# Properties predicted by machine learning for real and hypothetical materials (not simulated directly)

crystal  functional  remark  conduction band lineup (second layer measured from the first layer) [eV]
YAl0.25In0.75O3/AgSbO3 on SrTiO3(001)  an ML model of a dielectric-dependent hybrid + spin-orbit coupling  this method failed a lab check  -3.65
β-Al0.75Ga1.25O3/β-Al0.25In0.25Ga1.5O3 on β-Al0.75Ga1.25O3(001)  an ML model of a dielectric-dependent hybrid + spin-orbit coupling  this method failed a lab check  -0.71
interface of AgNbO3 with KTaO3, strained to NdScO3 (001)  an ML model of a dielectric-dependent hybrid + spin-orbit coupling  this method failed a lab check  0.65
interface of Bi0.5La0.5InO3 with BaGe0.5Sn0.5O3, strained to BaHf0.75Ge0.25O3 (001)  an ML model of a dielectric-dependent hybrid + spin-orbit coupling  this method failed a lab check  -3.01
interface of PbTi0.5Sn0.5O3 with Na0.5K0.5TaO3, strained to SrSnO3 (001)  an ML model of a dielectric-dependent hybrid + spin-orbit coupling  this method failed a lab check  -0.16
interface of Pb0.5Ca0.5HfO3 with KTaO3, strained to La0.5Bi0.5In0.5Y0.5O3 (001)  an ML model of a dielectric-dependent hybrid + spin-orbit coupling  this method failed a lab check  -1.74
β-AlGaO3/β-Al0.75In0.25GaO3 on β-AlIn0.5Ga0.5O3(001)  an ML model of a dielectric-dependent hybrid + spin-orbit coupling  this method failed a lab check  -0.43
interface of NaTaO3 with AgNb0.75Ta0.25O3, strained to AgTaO3 (001)  an ML model of a dielectric-dependent hybrid + spin-orbit coupling  this method failed a lab check  -0.94
interface of SrHfO3 with AgNbO3, strained to KTa0.75Sb0.25O3 (001)  an ML model of a dielectric-dependent hybrid + spin-orbit coupling  this method failed a lab check  -2.90
interface of PbTi0.5Zr0.5O3 with YGaO3, strained to AgNbO3 (001)  an ML model of a dielectric-dependent hybrid + spin-orbit coupling  this method failed a lab check  1.60
interface of AgNbO3 with KTaO3, strained to Sr0.5Ca0.5HfO3 (001)  an ML model of a dielectric-dependent hybrid + spin-orbit coupling  this method failed a lab check  0.67
interface of Ca0.5Sr0.5SnO3 with LaLuO3, strained to AgNbO3 (001)  an ML model of a dielectric-dependent hybrid + spin-orbit coupling  this method failed a lab check  3.04
interface of AgNbO3 with YIn0.5Ga0.5O3, strained to AgTaO3 (001)  an ML model of a dielectric-dependent hybrid + spin-orbit coupling  this method failed a lab check  2.30
NaTaO3/LaGa0.25Sc0.75O3 on CaTiO3(001)  an ML model of a dielectric-dependent hybrid + spin-orbit coupling  this method failed a lab check  2.41
interface of PbSnO3 with CaSnO3, strained to KNbO3 (001)  an ML model of a dielectric-dependent hybrid + spin-orbit coupling  this method failed a lab check  0.44
LaScO3/CaZr0.25Sn0.75O3 on La0.5Bi0.5Al0.5Sc0.5O3(001)  an ML model of a dielectric-dependent hybrid + spin-orbit coupling  this method failed a lab check  -1.13
interface of Ag0.5K0.5NbO3 with BaGe0.25Zr0.75O3, strained to Sr0.5Pb0.5ZrO3 (001)  an ML model of a dielectric-dependent hybrid + spin-orbit coupling  this method failed a lab check  2.20
interface of SrTiO3 with PbSnO3, strained to NaTa0.25Sb0.75O3 (001)  an ML model of a dielectric-dependent hybrid + spin-orbit coupling  this method failed a lab check  0.10
interface of Pb0.5Ba0.5HfO3 with LaSc0.5Al0.5O3, strained to La0.5Y0.5ScO3 (001)  an ML model of a dielectric-dependent hybrid + spin-orbit coupling  this method failed a lab check  1.81
interface of β-Al1.25In0.25Ga0.5O3 with β-In0.25Al0.75GaO3, strained to β-Al1.5In0.5O3 (−201)  an ML model of a dielectric-dependent hybrid + spin-orbit coupling  this method failed a lab check  -0.24
interface of PbSnO3 with BaTi0.25Hf0.75O3, strained to La0.5Bi0.5ScO3 (001)  an ML model of a dielectric-dependent hybrid + spin-orbit coupling  this method failed a lab check  0.68
PbZrO3/PbHfO3 on SrTiO3(001)  an ML model of a dielectric-dependent hybrid + spin-orbit coupling  this method failed a lab check  -0.22
interface of Pb0.5Sr0.5HfO3 with KTaO3, strained to NdGaO3 (001)  an ML model of a dielectric-dependent hybrid + spin-orbit coupling  this method failed a lab check  -1.25
interface of CaSnO3 with NaTaO3, strained to Ba0.5Pb0.5TiO3 (001)  an ML model of a dielectric-dependent hybrid + spin-orbit coupling  this method failed a lab check  -0.24
interface of SrSnO3 with CaSnO3, strained to BaSnO3 (001)  an ML model of a dielectric-dependent hybrid + spin-orbit coupling  this method failed a lab check  0.19
interface of β-Ga1.75In0.25O3 with β-In0.5Al1.5O3, strained to β-Al0.5In0.5GaO3 (−201)  an ML model of a dielectric-dependent hybrid + spin-orbit coupling  this method failed a lab check  1.03
La0.5Y0.5Al0.25Sc0.75O3/K0.5Ag0.5NbO3 on PrScO3(001)  an ML model of a dielectric-dependent hybrid + spin-orbit coupling  this method failed a lab check  -3.18
interface of PbZrO3 with LaScO3, strained to NaTa0.25Nb0.75O3 (001)  an ML model of a dielectric-dependent hybrid + spin-orbit coupling  this method failed a lab check  2.27
interface of K0.5Ag0.5Ta0.5Nb0.5O3 with KNbO3, strained to BiIn0.5Y0.5O3 (001)  an ML model of a dielectric-dependent hybrid + spin-orbit coupling  this method failed a lab check  -0.40
La0.5Bi0.5ScO3/KNb0.25Sb0.75O3 on CaZrO3(001)  an ML model of a dielectric-dependent hybrid + spin-orbit coupling  this method failed a lab check  -2.28
β-In0.25Ga1.75O3/β-Al1.5In0.5O3 on β-AlIn0.25Ga0.75O3(001)  an ML model of a dielectric-dependent hybrid + spin-orbit coupling  this method failed a lab check  0.97
interface of InAlO3 with BiAlO3, strained to AgNbO3 (001)  an ML model of a dielectric-dependent hybrid + spin-orbit coupling  this method failed a lab check  -1.25